In place of calculations or measurements, all entries below give a machine-learned model's estimate of what the named method would yield. Some random noise has been added.

The ML-estimated r2SCAN functional places the work of separation (relaxed separated slabs minus the joined interface, per unit area, with the impurity on its preferred side) for Ba(110) on TaN-ended ε-Fe2N-type Ta2N(10-11) with B impurities at 4.2e14 cm⁻² trapped beneath the film (remark: not checked against measurements) at 1.54 J/m².
ML-estimated HSE06 predicts the binding energy (drop in energy from two distant neutral defects to one neutral pair) for substitutional C on the Si site as a nearest neighbour of substitutional Sc on the Si site in SiGe, ordered as zinc blende (the real alloy is random) to be about 0.6 eV.
Question: For the La/Si(111) heterointerface hosting interstitial Al (remark: an idealized interface), what is the dopant segregation energy (positive if the dopant prefers the semiconductor interior to every interface site) in ML-estimated r2SCAN? Answer: about -3.4 eV.
Checked the ML-estimated r2SCAN best-site segregation energy (interface minus semiconductor interior) for interstitial C at the buried interface of Mg (hcp)-covered Si(111) (remark: an idealized interface) and got about -2.0 eV.
For the C-on-Si substitution at the junction of VGe2 and Si(111) (remark: an idealized interface), we find the ML-estimated r2SCAN segregation energy (dopant energy at the best interface site minus that inside the semiconductor) to be -0.72 eV.
The short answer is that the ML-estimated r2SCAN bulk-to-interface segregation energy for Ag at an interstitial site at the interface of Si(110) with an overlayer of LaSn3 (remark: an idealized interface) is about -2.71 eV.
Checked the ML-estimated r2SCAN segregation energy (negative when the best interface site is more stable than a site inside the semiconductor) for Se substituting for Si at the interface between Na (bcc) and Si(110) (remark: an idealized interface) and got -3.1 eV.
ML-estimated HSE06 predicts the neutral-pair binding energy for a complex of the O monovacancy and Sb substituting for Ce at nearest-neighbour separation in CeO2 to be 1.06 eV.
ML-estimated HSE06 | Cl occupying one O site as a nearest neighbour of an interstitial F atom in cuprite Cu2O | neutral-state binding energy | 1.9 eV
The short answer is that the ML-estimated r2SCAN interface segregation energy (lowest-energy interface site minus semiconductor bulk site) for an interstitial B atom sitting between the TiAl2 (relaxed from COD 1528043) film and the Si(111) surface (remark: an idealized interface) is -3.4 eV.
